These calculated values have been blurred a little, so none is exact

Within approximate HSE06, the nearest-neighbour configuration of a vacant O site and a single Zn atom replacing Cu in cuprite Cu2O is found to have a depth of the +1/0 level below the CBM of 0.62 eV. A complex of the Ge monovacancy and the V_Ge defect at nearest-neighbour separation in zinc-blende SiGe (an ordered alloy) was studied in approximate HSE06 (remark: v_Ge–v_Ge(-1) can rearrange into a lower defect; v_Ge–v_Ge(-2) can rearrange into a lower defect; a lower state of v_Ge–v_Ge(-2) may be missing), where its ε(-1/-2) measured down from the conduction band edge equals 0.39 eV.